{"formula": "melt-quenched amorphous Si7As26Te21Se46 (at.%)", "xc": "ML-r²SCAN+D3", "remark": "a learned potential made the glass", "ΔEf [eV per atom]": -0.05}
{"formula": "amorphous As46Si15Sb6Se33", "xc": "ML-r²SCAN+D3", "remark": "a learned potential made the glass", "ΔEf [eV per atom]": -0.07}
{"formula": "melt-quenched amorphous SiO2–La2O3 (85.7 mol% SiO2, 14.3 mol% La2O3)", "xc": "ML-r2SCAN", "remark": "a learned potential made the glass", "ΔEf [eV per atom]": -3.12}
{"formula": "melt-quenched amorphous Y2O3–Al2O3–SiO2 (36.7 mol% Y2O3, 30 mol% Al2O3, 33.3 mol% SiO2)", "xc": "ML-r2SCAN", "remark": "a learned potential made the glass", "ΔEf [eV per atom]": -3.40}
{"formula": "amorphous As20Se69Te11", "xc": "ML-r²SCAN+D3", "remark": "a learned potential made the glass", "ΔEf [eV per atom]": 0.05}
{"formula": "melt-quenched amorphous Te44S56 (at.%)", "xc": "ML-r²SCAN+D3", "remark": "a learned potential made the glass", "ΔEf [eV per atom]": 0.08}
{"formula": "melt-quenched amorphous Ga6Si4As25Se65 (at.%)", "xc": "ML-r²SCAN+D3", "remark": "a learned potential made the glass", "ΔEf [eV per atom]": -0.14}
{"formula": "a-SiSrCaOxNy (Si:Sr:Ca = 50:40:10, O:N = 81:19)", "xc": "ML-r2SCAN", "remark": "a learned potential made the glass", "ΔEf [eV per atom]": -2.78}
{"formula": "melt-quenched amorphous Ga26Si19Te35S20 (at.%)", "xc": "ML-r²SCAN+D3", "remark": "a learned potential made the glass", "ΔEf [eV per atom]": -0.31}
{"formula": "melt-quenched amorphous Si18Sb16Se44S22 (at.%)", "xc": "ML-r²SCAN+D3", "remark": "a learned potential made the glass", "ΔEf [eV per atom]": -0.37}
{"formula": "amorphous Si45Ga15S29Te11", "xc": "ML-r²SCAN+D3", "remark": "a learned potential made the glass", "ΔEf [eV per atom]": -0.27}
{"formula": "melt-quenched amorphous Si39As61 (at.%)", "xc": "ML-r²SCAN+D3", "remark": "a learned potential made the glass", "ΔEf [eV per atom]": -0.22}
{"formula": "melt-quenched amorphous Ga14Ge33Se53 (at.%)", "xc": "ML-r²SCAN+D3", "remark": "a learned potential made the glass", "ΔEf [eV per atom]": -0.27}
{"formula": "melt-quenched amorphous Ge21Sb79 (at.%)", "xc": "ML-r²SCAN+D3", "remark": "a learned potential made the glass", "ΔEf [eV per atom]": 0.01}
{"formula": "melt-quenched amorphous Ge15As49Se36 (at.%)", "xc": "ML-r²SCAN+D3", "remark": "a learned potential made the glass", "ΔEf [eV per atom]": 0.00}
{"formula": "melt-quenched amorphous Ge26S74 (at.%)", "xc": "ML-r²SCAN+D3", "remark": "a learned potential made the glass", "ΔEf [eV per atom]": -0.19}
{"formula": "melt-quenched amorphous La2O3–SiO2–TiO2 (34.2 mol% La2O3, 61.7 mol% SiO2, 4 mol% TiO2)", "xc": "ML-r2SCAN", "remark": "a learned potential made the glass", "ΔEf [eV per atom]": -3.40}
{"formula": "melt-quenched amorphous Si0.72Al0.23Y0.05O1.22N0.43", "xc": "ML-r2SCAN", "remark": "a learned potential made the glass", "ΔEf [eV per atom]": -2.44}
{"formula": "melt-quenched amorphous Ga22Si78 (at.%)", "xc": "ML-r²SCAN+D3", "remark": "a learned potential made the glass", "ΔEf [eV per atom]": -0.49}
{"formula": "melt-quenched amorphous MgO–TiO2–Ta2O5 (62.1 mol% MgO, 32.6 mol% TiO2, 5.3 mol% Ta2O5)", "xc": "ML-r2SCAN", "remark": "a learned potential made the glass", "ΔEf [eV per atom]": -2.92}
{"formula": "amorphous Si68Ta29Ti3 oxide", "xc": "ML-r2SCAN", "remark": "a learned potential made the glass", "ΔEf [eV per atom]": -2.93}
{"formula": "melt-quenched amorphous Al2O3–La2O3–Nb2O5–SiO2 (43.6 mol% Al2O3, 24.5 mol% La2O3, 13.6 mol% Nb2O5, 18.2 mol% SiO2)", "xc": "ML-r2SCAN", "remark": "a learned potential made the glass", "ΔEf [eV per atom]": -3.26}
{"formula": "amorphous Si45La33Sc22 oxide", "xc": "ML-r2SCAN", "remark": "a learned potential made the glass", "ΔEf [eV per atom]": -3.39}
{"formula": "amorphous As18Ge7Se53S22", "xc": "ML-r²SCAN+D3", "remark": "a learned potential made the glass", "ΔEf [eV per atom]": -0.03}